Estimated by a model fitted to DFT

Calculations on O migration by the vacancy mechanism in GaAs (F-43m) (zinc-blende, on As's site, paired with a vacancy of As, charge -2) with ML-predicted DFT (r2SCAN) yield a migration barrier of 2.64 eV. With ML-predicted hybrid DFT (HSE06), we obtain for Ge hopping between interstitial positions in trisilicon tetranitride (Si3N4) (P6_3/m) (β-phase, q = +1) a migration barrier of 0.16 eV. Calculations on Ge hopping between interstitial positions in strontium titanium trioxide (SrTiO3) (I4/mcm) (tetragonal, q = 0) with estimated hybrid DFT (HSE06) yield a migration barrier of 1.04 eV. Calculations on diffusion of Zn-site Y via Zn vacancies in zinc monoselenide (ZnSe) (F-43m) (zinc-blende, q = -1) with ML-predicted DFT (r2SCAN) yield a migration barrier of 1.66 eV. With ML-predicted DFT (r2SCAN), we obtain for Fe hopping between interstitial positions in aluminium nitride (AlN) (P6_3mc) (wurtzite, q = +3) a migration barrier of 2.09 eV. With estimated DFT (r2SCAN), we obtain for Cl hopping between interstitial positions in titanium(IV) oxide (TiO2) (I4_1/amd) (anatase, q = +3) a migration barrier of 1.36 eV. Calculations on diffusion of Y-site Be via Y vacancies in yttrium oxide fluoride (YOF) (R-3m) (rhombohedral, q = -4) with ML-estimated DFT (r2SCAN) yield a migration barrier of 2.5 eV. With ML-estimated DFT (r2SCAN), we obtain for Co hopping between interstitial positions in zirconium(IV) oxide (ZrO2) (P2_1/c) (monoclinic, q = +2) a migration barrier of 3.2 eV. With ML-hybrid DFT (HSE06), we obtain for diffusion of Be-site Na via Be vacancies in beryllium monoxide (BeO) (P6_3mc) (wurtzite, q = -3) a migration barrier of 2.21 eV. Calculations on Pd hopping between interstitial positions in scandium sesquioxide (Sc2O3) (Ia-3) (bixbyite, q = +3) with surrogate DFT (r2SCAN) yield a migration barrier of 2.02 eV. Calculations on Nb hopping between interstitial positions in elemental silicon (Si) (Fd-3m) (diamond-cubic, q = +1) with surrogate hybrid DFT (HSE06) yield a migration barrier of 2.1 eV. With ML-predicted hybrid DFT (HSE06), we obtain for He hopping between interstitial positions in disilicon dinitride oxide (Si2N2O) (Cmc2_1) (orthorhombic, q = -2) a migration barrier of 0.93 eV. Calculations on Fe hopping between interstitial positions in silicon(IV) oxide (SiO2) (P3_221) (α-quartz, q = 0) with surrogate DFT (r2SCAN) yield a migration barrier of 0.25 eV. With ML-predicted DFT (r2SCAN), we obtain for diffusion of C-site Ba via C vacancies in carborundum (SiC) (P6_3mc) (4H, q = +2) a migration barrier of 4.65 eV. Calculations on P hopping between interstitial positions in yttrium sesquioxide (Y2O3) (Ia-3) (bixbyite, q = +5) with ML-DFT (r2SCAN) yield a migration barrier of 2.79 eV. Calculations on Te migration by the interstitial mechanism in C (Fd-3m) (diamond-cubic, charge 0) with surrogate DFT (r2SCAN) yield a migration barrier of 5.93 eV.